Estimates, from a fitted model

# ML-estimated thermal conductivity k [W/(cm K)]; ML-estimated maximum zone-centre phonon frequency [THz]; ML-estimated linear thermal expansion coefficient [×10⁻⁶ K⁻¹]
Ag₃Sn₀.₇Ge₀.₃P₇ [P2₁/m] is 0.0137 13.8 11.0
Li₀.₄Na₀.₆MgBi is 0.0259 8.34 20.3
TlAg₀.₉₆Cu₀.₀₄S is 0.00309 8.73 20.1
Y(AgTe)3 is 0.00472 5.12 15.7
Ag1 In5 O8 is 0.066 19.9 8.4
NaInGeO4 is 0.0433 24.6 10.3
Br1 O10 Sb6 Sm1 is 0.0121 21.4 14.9
Hf1 Ni1 S8 Se3 Zr4 is 0.0197 11.0 9.8
Gd1 Na1 O8 W2 [C2/c] is 0.0294 27.1 11.9
Al₁.₉₈Fe₀.₀₂SiO₅ is 0.090 32.7 7.2
ErSi2 is 0.278 12.2 13.2
Br6 Cl3 Er2 K3 is 0.0074 7.49 28.9
Ca8 Ge1 Sn3 is 0.0096 6.40 19.2
PbBr4 is 0.0055 6.75 32.3
TlGa3Te3 is 0.0090 7.04 14.9
BeAl₁.₉₇₇Bi₀.₀₂₃Te₄ is 0.0359 13.8 9.2